# Estimates from a network trained on simulations for known or invented materials

Calculations on BaCoNiAl5 [Imm2] with ML-r2SCAN yield a product of electrical resistivity ρ and carrier mean free path λ of 16.7 ×10⁻¹⁶ Ω m².